Estimates for ideal, clean interfaces

Formula  Functional  Remark  W<sub>sep</sub> [J/m2]
IrO<sub>2</sub> (110) with a Sr (001) overlayer  ML-predicted r2SCAN+rVV10  this method has passed no lab check, and failed one on pairs that react  3.3
I4/mcm Ta2B(211) on Fm-3m Al(111)  ML-predicted r2SCAN+rVV10  -  3.9
film of SrSn (010) [Cmcm] on PdHg (110) [P4/mmm]  ML-predicted r2SCAN+rVV10  -  1.3
I41md TaAs(001) on Fm-3m Co2MnSi(111)  ML-predicted r2SCAN+rVV10  -  4.9
diamond-type C (110) with a V (110) overlayer  ML-predicted r2SCAN+rVV10  this method failed its lab check  7.2
film of Cu (100) [Fm-3m] on NbGa<sub>3</sub> (001) [I4/mmm]  ML-predicted r2SCAN+rVV10  -  2.9
film of Ho (10-10) [P6<sub>3</sub>/mmc] on TaS<sub>2</sub> (0001) [P6<sub>3</sub>/mmc]  ML-predicted r2SCAN+rVV10  -  3.1
film of Sb (0001) [R-3m] on ZnGeO<sub>3</sub> (0001) [R-3]  ML-predicted r2SCAN+rVV10  this method failed a lab check: work of separation  0.5
film of ZnF<sub>2</sub> (110) [P4<sub>2</sub>/mnm] on BaF<sub>2</sub> (110) [Fm-3m]  ML-predicted r2SCAN+rVV10  -  0.5
LiCl (001) with a Ba (110) overlayer  ML-predicted r2SCAN+rVV10  this method failed a lab check: a work of adhesion's change between two substrates  0.4
film of HfC (100) [Fm-3m] on AlP (110) [F-43m]  ML-predicted r2SCAN+rVV10  this method failed a lab check: work of separation  1.4
film of MnGa (001) [P4/mmm] on MoS<sub>2</sub> (0001) [P6<sub>3</sub>/mmc]  ML-predicted r2SCAN+rVV10  this method failed a lab check: work of separation  1.5